Q: What does ML-r2SCAN+U and HSE06 give for Hg<sub>3</sub>Cu<sub>3</sub>CrZn<sub>3</sub>Li<sub>3</sub>F<sub>24</sub> [P3]?
A: The high-frequency dielectric constant is 2.61.

Task: estimate the ML-r2SCAN result for BaN<sub>6</sub> [P2<sub>1</sub>/m].
Answer: high-frequency dielectric constant 2.90

Task: estimate the ML-r2SCAN result for SeO<sub>3</sub> [R-3c].
Answer: high-frequency dielectric constant 6.16

Task: estimate the ML-r2SCAN result for MgCaO2 [I-42d].
Answer: high-frequency dielectric constant 2.96

Q: What does ML-r2SCAN give for PtCdTeO<sub>6</sub> [P-31c]?
A: The r2SCAN electronic dielectric constant is 4.87.

Task: estimate the ML-r2SCAN result for Rb3InV2O8 [P-3m1].
Answer: high-frequency dielectric constant 3.21

Q: What does ML-r2SCAN give for PbZrO<sub>4</sub> [I4<sub>1</sub>md]?
A: The r2SCAN electronic dielectric constant is 5.40.

Q: What does ML-HSE06 give for TaAc<sub>3</sub>O<sub>7</sub> [Cmcm]?
A: The high-frequency dielectric constant is 4.08.

Task: estimate the ML-r2SCAN result for TiMgDy<sub>2</sub>O<sub>6</sub> [P2<sub>1</sub>/c].
Answer: high-frequency dielectric constant 4.51

Q: What does ML-r2SCAN give for Ag<sub>3</sub>ZnErGeSe<sub>3</sub>S<sub>3</sub> [P-1]?
A: The high-frequency dielectric constant is 7.19.

Q: What does ML-r2SCAN+U and HSE06 give for Rh<sub>2</sub>Mn<sub>4</sub>O<sub>9</sub> [P321]?
A: The high-frequency dielectric constant is 8.8.

Task: estimate the ML-r2SCAN result for Ti<sub>4</sub>LaAc<sub>3</sub>O<sub>14</sub> [Cc].
Answer: r2SCAN electronic dielectric constant 5.36

Q: What does ML-HSE06 give for Gd2TiO5 [R-3]?
A: The high-frequency dielectric constant is 4.13.

Q: What does ML-r2SCAN give for Hf3SnO8 [P212121]?
A: The r2SCAN electronic dielectric constant is 4.36.

Task: estimate the ML-r2SCAN result for NiTiBaAs<sub>2</sub> [I-4m2].
Answer: high-frequency dielectric constant 16.3

Q: What does ML-HSE06 give for changchengite (IrBiS)?
A: The high-frequency dielectric constant is 16.8.

Q: What does ML-r2SCAN give for Ge<sub>3</sub>N<sub>4</sub> [I-43d]?
A: The r2SCAN electronic dielectric constant is 5.35.

Q: What does ML-r2SCAN+U and HSE06 give for Mo<sub>3</sub>YLiO<sub>8</sub> [P3m1]?
A: The high-frequency dielectric constant is 5.27.

Q: What does ML-r2SCAN give for In<sub>4</sub>MgP<sub>4</sub>Te [Imm2]?
A: The r2SCAN electronic dielectric constant is 8.7.

Q: What does ML-HSE06, on the structure from r2SCAN+U give for PtSi<sub>2</sub>O<sub>6</sub> [P2<sub>1</sub>/c]?
A: The high-frequency dielectric constant is 3.62.

Task: estimate the ML-r2SCAN result for Li4Fe3CrO8 [P-4m2].
Answer: high-frequency dielectric constant 5.15

Task: estimate the ML-PBEsol+U result for IrCaSm<sub>2</sub>O<sub>6</sub> [P2<sub>1</sub>/c].
Answer: high-frequency dielectric constant 6.15

Task: estimate the ML-HSE06 result for CuSrO<sub>2</sub> [Cmmm].
Answer: high-frequency dielectric constant 4.54

Task: estimate the ML-r2SCAN result for DyOBr [R-3m].
Answer: high-frequency dielectric constant 3.79